Approximate values: calculated results with some random noise added.

With approximate r2SCAN meta-GGA, the band line-up shift (GaP minus Si) for GaP on Si(001) with Ge incorporated on Si sites at the interface (incorporated dose: 0.84x10^14 at/cm2) is about 0.0 eV.
According to approximate HSE06 hybrid DFT, the binding energy E_b (neutral defects, positive if bound) for a vacant O site neighboring Al replacing Si in sinoite (disilicon dinitride oxide) equals about 2.05 eV.
As for phosphorus incorporated in the film on the silicon site surrounded by 6 titanium and 1 silicon atoms (site 13) in sample 8 of silicon contacted with amorphous Ti0.50Si0.50, the segregation energy with respect to a bulk site with approximate r2SCAN (Ansatz, unrelaxed, k points: 4) comes out at -1.25 eV.
Within the approximate HSE06 hybrid DFT approximation, the binding energy E_b (n-type limit, E_F = E_c, positive if bound) for Sb replacing Ge neighboring As replacing Ge in rutile germanium oxide takes the value about 0.7 eV.
Within the approximate r2SCAN+rVV10 with HSE06 band edges approximation, the conduction band offset of AgGaS2 with respect to Pr2O3 for AgGaS2 (101) on bixbyite-type Pr2O3 (100) (remark: 4f levels left out) takes the value about -1.7 eV.
For reference, the approximate r2SCAN with HSE06 band edges φ_Bp for GaP (001) covered by Cd (remark: this method failed a lab check: a barrier's change between two contacts on one III–V crystal; this method failed a lab check: a barrier's change between two nitrides or other such compounds on Si or Ge) is 0.8 eV.
Going by approximate HSE06+SOC, the change in electron barrier height (ΔΦ_B,n) for Sb for Si in plane 4 (site 1, with 3 Ge and 1 Si as neighbours) at a contact of amorphous Ti0.50(Si,Ge)0.50 on Si0.5Ge0.5, sample 7 should be -1.22 eV.
If approximate r2SCAN meta-GGA is used for Si replacing In neighboring N replacing P in indium monophosphide, the resulting relative energy of the most stable configuration found at 4.9 Å separation (q = +1, closest pair set to zero) is -0.21 eV.
The (-2/-1) CTL below the CBM obtained with approximate HSE06 hybrid DFT for B replacing Si neighboring B replacing Si in 4H-carborundum is about 1.63 eV.
The value we adopt for the approximate r2SCAN meta-GGA lowest site segregation energy ΔE_seg of I in Cu at 800 K is about -1.24 eV.
Result for P63/mmc Hf(10-10) on Cmc21 Si2N2O(110) (remark: this method failed a lab check: a barrier's change between two metals on one substrate), approximate r2SCAN+rVV10 with HSE06 band edges level, φ_Bp: 3.33 eV.
For Sn replacing Ga neighboring C replacing Ga in gallium mononitride, the approximate HSE06 hybrid DFT binding energy E_b (C_{Ga}^{+1} + Sn_{Ga}^{+1} → (C_{Ga}–Sn_{Ga})^{+2}, positive if bound) is -0.29 eV.
